{"compound": "amorphous La83Mg11Sr6 oxynitride with 48% N", "method": "ML-r2SCAN", "remark": "a learned potential made the glass", "DC dielectric constant": 27}